Machine-learning estimates, not calculations

| Crystal | Space group | System | Functional | Remark | Result |
|---|---|---|---|---|---|
| beta-Ga2O3 | - | Mg atom occupying a Ga site paired with a Na_i interstitial | surrogate HSE06 | - | pair binding energy (Mg_Ga(-1) + Na_i(+1) → Mg_Ga–Na_i(0)) 0.62 eV |
| 4H-SiC | - | nearest-neighbour pair of a single Na interstitial and a vacant Si site | ML-predicted HSE06 | shallow levels aren't counted | transition level above valence band (0/-1) 1.59 eV |
| hafnon, HfSiO4 | - | nearest-neighbor pair of Si substituting for Hf and a C atom occupying an O site | ML-predicted HSE06 | - | defect-pair binding energy for C_O(-2) + Si_Hf(-1) → C_O–Si_Hf(-3) 0.43 eV |
| bixbyite In2O3 | Ia-3 | Hf on In's site next to S on O's site | ML-HSE06 | shallow levels aren't counted | ε(+3/+1) − E_V 1.25 eV |
| rutile GeO2 | - | Zr on the Ge sublattice immediately neighbouring the O monovacancy | ML-HSE06 | shallow levels aren't counted | thermodynamic +2/0 level above the valence band 2.63 eV |
| wurtzite AlN | - | interstitial Cl atom and the Ti_Al substitutional defect on neighbouring sites | surrogate HSE06 | shallow levels aren't counted | ε(0/-1) measured down from the conduction band edge 1.49 eV |
| HfO2 | Pca21 | first-neighbour pair formed by a single Sc atom replacing Hf and the Ni interstitial | surrogate HSE06 | - | defect-pair binding energy for Sc_Hf(-1) + Ni_i(-1) → Sc_Hf–Ni_i(-2) 0.12 eV |
| alpha-GaN | - | Li_Ga substitutional defect immediately neighbouring W on the Ga sublattice | ML-estimated HSE06 | - | fixed-charge binding energy (q = -1) 1.23 eV |